compound  symmetry  method  shear modulus [GPa]
Ba₈Ti₆GePbO₂₄  Im3̄m, #229  ML-DFT (r2SCAN)  103
Mn8Co  I4/mmm  ML-r2SCAN+rVV10  63
Ba₃Te₂As₂Pd₃O₁₆  P2/c, #13  ML-DFT (r2SCAN)  29.6
ScZr₂Pt₂  P4/mbm, #127  ML-DFT (r2SCAN)  39.8
Ti₂Sn₃O₁₀  Pca2₁, #29  ML-DFT (r2SCAN)  97
TiH₂C₈Br₃NO₄  P3₁, #144  ML-r2SCAN+rVV10  7.1
La₂CoCrO₆  P2₁/c, #14  ML-r2SCAN+U  91
AcBr  P6̄m2, #187  ML-DFT (r2SCAN)  19.8